1. SrAg3Fe4O12 in Im-3, #204: ML-r²SCAN+U saturation magnetization 0.20 T
2. Mg28Zr2VTe7Pd29 in Cm, #8: ML-r²SCAN saturation magnetization 0.02 T
3. Bi2NiO4 in P2_1/c, #14: ML-r²SCAN+U+rVV10 saturation magnetization 0.00 T
4. SrGa15Os8O32 in Cm, #8: ML-r²SCAN+U saturation magnetization 0.01 T
5. MnIn3As4 in I-42m, #121: ML-r²SCAN saturation magnetization 0.22 T
6. Ba4MnAs4 in P4_2/nmc, #137: ML-r²SCAN saturation magnetization 0.13 T
7. Fe6YGe in Cmmm: ML-r²SCAN saturation magnetization 1.56 T
8. Sr6In3Cu2Ru2N4 in P4/n, #85: ML-r²SCAN saturation magnetization 0.01 T